Estimates from a network trained on simulations for known or invented materials (not calculations)

crystal  symmetry  system  method  remark  result
Ag3HgRu4O12 (silver mercury ruthenium oxide)  R3, No. 146  -  ML-r²SCAN  -  estimated electronic band gap 0.00 eV
Y(0001) on TaN(10−11) (ε-TaN structure)  -  -  ML-r²SCAN+rVV10  this method failed a lab check  separation work 3.44 J m⁻²
a-Fe52Cr33Nb15 (at.%)  -  -  ML-r²SCAN  a learned potential made the glass  E_form 0.29 eV per atom
Mo(C) alloy at 700 K  -  -  ML-r²SCAN  -  grain boundary segregation free energy -2.24 eV
Ca3Mn/Al2O3 gate stack, with 4.5 O/nm² at the interface  -  -  ML-r²SCAN  a learned potential made the glass; this method failed a lab check  effective work function 3.21 eV
FeSb4 (iron antimonide)  C222_1, No. 20  -  ML-r²SCAN  -  average electron effective mass 0.90 m₀
CdSb-type ZnAs(100)/cubic ZnS(100)  -  -  ML-r²SCAN+rVV10  this method failed a lab check  ideal work of separation (W_sep) 0.94 J m⁻²
NaSn2YTe4 (sodium tin yttrium telluride)  Cmmm, No. 65  neutral Te vacancy, tellurium-rich environment  ML-r²SCAN+rVV10  -  E_f 2.76 eV